Estimates, from a fitted model

# ML-estimated elastic stiffness c_44 [GPa]; ML-estimated Debye temperature [K]; ML-estimated elastic modulus [GPa]
Ge3Ru5 is 79 350 225
YbGa3 is 48.8 260 102
CdPt (space group Pm-3m) is 65 230 129
TiCu2O4 is 52 450 139
ScI3 is 7.1 130 23.5
LiBrO3 is 18.0 320 48.0
FeN0.98O0.02 is 79 500 172
La0.4Gd0.6 is 18.9 160 44.8
Ce2Ge2O7 is 49.6 420 145
Ba5Ho3F19 is 28.1 300 78
Hf3Ti8Si2C9 is 152 650 355
K2SBr6 is 9.4 150 19.8
SeF6 is 2.46 150 10.6
CaIF is 13.2 210 36.2
MgAs is 25.9 320 76
W5SiC2 is 142 390 371
PrOF is 55 380 153
In2Mg3 (space group P6_3/mmc) is 13.5 220 38.1
Sb2Ir2CBr is 39.4 260 137
Tm12Fe2.2Pb2.8 is 33.7 200 83
Ge0.53Zr0.47RuO4 is 90 540 236
Rb2AgBi3Cl12 is 8.6 150 21.8
B0.1Al0.9F3 is 68 600 122
Ca3Ti9N14 is 117 670 277